Estimates for ideal, clean interfaces

lithium cobalt oxide (10-14) on gallium arsenide (110) was studied in surrogate r2SCAN+rVV10, where its work of separation equals 0.99 J m⁻².

Fm-3m Al(110) on Pnma YFeO3(001) was studied in surrogate r2SCAN+rVV10 (remark: this method failed a lab check: work of separation), where its work of separation equals 2.34 J m⁻².

Within surrogate r2SCAN+rVV10, MgPdF<sub>6</sub>(0001) on RuGa<sub>2</sub>(010) is found to have a work of separation of 3.66 J m⁻².

C2/c Ta6S(001) on P-6m2 WC(10-11) was studied in surrogate r2SCAN+rVV10, where its work of separation equals 4.69 J m⁻².

Fm-3m Ag(110) on Cmcm NaAlF4(010) was studied in surrogate r2SCAN+rVV10 (remark: this method failed a lab check: work of separation), where its work of separation equals 0.33 J m⁻².

LaCuO<sub>3</sub>(01-12) on calcium oxide (100) was studied in surrogate r2SCAN+rVV10 (remark: this method failed a lab check: work of separation), where its work of separation equals 1.15 J m⁻².

Within surrogate r2SCAN+rVV10, LaPb<sub>3</sub>(111) on fcc cobalt(111) is found to have a work of separation of 2.51 J m⁻².

Fm-3m ZrN(100) on Pm-3m TmIn3(100) was studied in surrogate r2SCAN+rVV10, where its work of separation equals 2.2 J m⁻².